Rough figures, taken from calculations and perturbed at random.

In the case of Ti on Hf's site next to a vacancy of O in HfSiO4 (I41/amd), the (0/-1) charge transition level above the VBM from approximate PBE0 is 4.1 eV.
If you need the (+3/+2) charge transition level above the VBM for a complex of C on the Si site and C on the N site in beta-trisilicon tetranitride, approximate HSE06 gives about -0.3 eV.
Method: approximate r2SCAN; property: (0/-1) charge transition level above the VBM; structure: a complex of Ca on the Zr site and Al on the Zr site in m-zirconium oxide (remark: the host may rearrange around Al_Zr–Ca_Zr(0); the host may rearrange around Al_Zr–Ca_Zr(-1)); value: 0.08 eV.
In the approximate PBE0 description of a complex of Zr on the Y site and Ge on the Y site in cubic yttrium(III) oxide (Ia-3, No. 206), the (0/-1) charge transition level above the VBM is about 5.1 eV.
In this work, the (+2/0) charge transition level above the VBM for Mg on Ga's site next to a vacancy of N in wurtzite GaN (P63mc) at the approximate HSE06 level is about 1.39 eV.
Q: What is the approximate r2SCAN (+2/+1) charge transition level above the VBM for a complex of an O interstitial defect and B on the C site in 4H-carborundum? A: about -0.1 eV.
In the approximate PBE0 description of N on O's site next to Y on Zr's site in ZrSiO4 (I41/amd), the (-1/-2) charge transition level above the VBM is 3.46 eV.
For a complex of In on the Ga site and C on the O site in β-gallia, the approximate HSE06 (0/-1) charge transition level above the VBM is 3.9 eV.
The (+2/+1) charge transition level above the VBM that approximate HSE06 assigns to Mg on B's site next to a vacancy of N in BN (F-43m) is 0.59 eV.
System: a complex of C at a substitutional site and C at a substitutional site in germanium-I; functional: approximate HSE06; (-1/-2) charge transition level above the VBM: about 0.07 eV.
The approximate r2SCAN (+2/+1) charge transition level above the VBM for Ba on the Zr site in monoclinic zirconium oxide (P21/c, No. 14) (remark: the host may rearrange around Ba_Zr(+2); the host may rearrange around Ba_Zr(+1); a lower state of Ba_Zr(+1) may be missing; a lower state of Ba_Zr(+2) may be missing) is -0.59 eV.
